ML-r2SCAN+rVV10 predicts that Ba₄Sb₂O(001)/Sb₂S₃(100) (remark: this method failed a lab check) has a work of separation of 0.53 J/m². ML-r2SCAN+rVV10 gives amorphous La₂₄.₇Si₇.₃Ga₆.₆O₆₁.₅ (remark: a learned potential made the glass) a density of 5.54 g/cm³. ML-DFT-PBEsol predicts that the Rb₂SrB₃CN₂ (311̄) surface (space group C2) has a work function of 2.10 eV. ML-r2SCAN+rVV10 predicts that the Cu₂CdGeO₂Se₂ (100) surface (space group C2) has a surface energy of 0.51 J/m2.